According to ML-r²SCAN, rhombohedral Ag4CoCr3Se8 in R-3m has a plasma frequency of 0.85 eV.
At the ML-r²SCAN level, triclinic Fe4Ge in P-1 shows a plasma frequency of 4.78 eV.
At the ML-r²SCAN level, rhombohedral AgNi6Rh5ScZr in R3m shows a plasma frequency of 3.47 eV.
According to ML-r²SCAN, tetragonal MgNb in P4/nmm has a plasma frequency of 4.72 eV.
At the ML-r²SCAN level, tetragonal Ca2Pt5Si2 in P4/mmm shows a plasma frequency of 3.80 eV.
At the ML-r²SCAN level, Zr4GaGe in P4/mcc shows a plasma frequency of 3.50 eV.
According to ML-r²SCAN, hexagonal AlErSr in P-62m has a plasma frequency of 1.14 eV.
According to ML-r²SCAN, trigonal Cu2Se in P-3m1 has a plasma frequency of 3.37 eV.
At the ML-r²SCAN level, Hf5Zr13Pd7Pt6 in P63/mcm shows a plasma frequency of 2.03 eV.
According to ML-r²SCAN, cubic Pd3S4V in P-43m has a plasma frequency of 2.21 eV.
At the ML-r²SCAN level, hexagonal GaSc2Ti in P-62m shows a plasma frequency of 1.96 eV.
According to ML-r²SCAN+rVV10, Y4SbAs3 in Cmmm has a plasma frequency of 1.90 eV.
According to ML-r²SCAN, hexagonal CuMoTaV in P-6m2 has a plasma frequency of 3.87 eV.
At the ML-r²SCAN level, Sr4Zr2SnAs3 in Cm shows a plasma frequency of 1.60 eV.
At the ML-r²SCAN, from the Fermi surface level, tetragonal GaSr2Zn7 in P-4m2 shows a mean plasma energy ħω_p of 5.63 eV.
At the ML-r²SCAN level, hexagonal InNi2Zr in P63/mmc shows a plasma frequency of 3.97 eV.
At the ML-r²SCAN level, orthorhombic Ge4In4La3 in Immm shows a plasma frequency of 3.59 eV.
At the ML-r²SCAN level, tetragonal Ir18Ti2VZr3 in P4/mmm shows a plasma frequency of 5.08 eV.
According to ML-r²SCAN, from the Fermi surface, tetragonal GaV in P4/nmm has a mean plasma energy ħω_p of 3.43 eV.
At the ML-r²SCAN level, orthorhombic Ca2Sn2Ti in Immm shows a plasma frequency of 1.71 eV.
According to ML-r²SCAN, hexagonal AlFeSc6 in P63mc has a plasma frequency of 1.43 eV.
At the ML-r²SCAN level, orthorhombic In5Si6Zn in Cmmm shows a plasma frequency of 6.20 eV.
At the ML-r²SCAN level, hexagonal CPSZr3 in P63/mmc shows a plasma frequency of 3.40 eV.
According to ML-r²SCAN, orthorhombic GeMoZr in Pnma has a plasma frequency of 3.01 eV.